compound, space group, system, functional, result
GaAs1−xPx (x = 0.125)–In0.1875Al0.8125As0.1875P0.8125 heterointerface grown on In0.125Al0.875As(001), -, -, ML-HSE06 + SOC, estimated second layer's gap 1.88 eV
C6H2S2N2Cl2, Ama2, -, ML-r2SCAN + SOC, conduction spin splitting coefficient α 0.0725 eV Å
MgCrF6, Pbcn, at 300 K, ML-r2SCAN+U, median lifetime (heat carriers) 4.9 ps
Si13H10CrO5, P-1, -, ML-r2SCAN+rVV10 shifted to the HSE06 gap, birefringence at 589 nm 0.213
Na2Co3HPd3O12, Imma, -, ML-r2SCAN+U, Poisson ratio 0.308
BaRhPdBi2, P21/m, -, ML-r2SCAN+rVV10, cohesive energy 4.16 eV/atom
LaPO4 (010) (monazite type) with a Rh (111) overlayer, -, -, ML-r2SCAN+rVV10, spacing 2.08 Å
TiNi3K, Pm-3m, -, ML-DFT (r2SCAN), lead of parallel spins over the best other order 2 meV per magnetic atom